Machine-learning estimates, not calculations

estimated HSE06 gives B on Hf's site next to interstitial O in monoclinic HfO2 in P21/c a E_B (neutral) of 1.45 eV.

surrogate HSE06 gives Mn migration by the interstitial mechanism in SiC in P63mc (4H, charge -1) an activation energy for migration of 2.43 eV.